ML estimates for real and hypothetical materials

With ML-r²SCAN, we obtain for OsTi3 [R-3m] a formation energy per atom of -0.41 eV per atom. With ML-r²SCAN, we obtain for Ti8MnNi3In4 [P4/mmm] a rigidity modulus of 52 GPa. With ML-r2SCAN+rVV10, we obtain for SrGeTe2 [P21/m] a bulk modulus B of 35.1 GPa. With ML-HSE06+SOC, we obtain for the In0.6875Al0.3125As0.75Sb0.25/In0.1875Al0.8125As0.3125Sb0.6875 interface, strained to InAs (001) (remark: this method failed a lab check) a hole barrier from the first layer into the second layer of -0.04 eV. Calculations on Zr and Ti on each other's sites in ordered Ti0.875Zr0.125C [Pm] (charge: 0) with ML-r²SCAN yield an E_f (close antisite pair) of -0.07 eV. With ML-r2SCAN+rVV10, we obtain for melt-quenched amorphous La0.48Hf0.4Al0.12O1.7 (remark: a learned potential made the glass) a formation energy of -3.70 eV per atom. With ML-r2SCAN with HSE06 band edges, we obtain for TiPdGe on CdZnTe2(001) (remark: this method failed a lab check) a Φ_Bn of 0.71 eV. Calculations on AgMgScF6 [P42nm] with ML-HSE06 yield a high-frequency dielectric constant ε_∞ of 2.17. With ML-r²SCAN, we obtain for GdNi2B2 [C2/c] a bulk modulus B of 166 GPa. With ML-r²SCAN, we obtain for a neutral aluminum vacancy (VAl) in AlMg3Sb2P [C2221] (Al-rich conditions) an energy of formation of 2.72 eV. Calculations on CoMg3La [P21/m] with ML-HSE06 yield an estimated band gap of 0.00 eV. Calculations on InTl3Sc14Se14S7 [Pmmm] with ML-r²SCAN yield a formation energy per atom of -1.82 eV per atom.